Predictions of a model fitted to DFT for known or invented materials:

Within ML-DFT (r2SCAN), MnZn (P4/nmm) is found to have a bulk resistivity at room temperature of 19.1 μΩ-cm.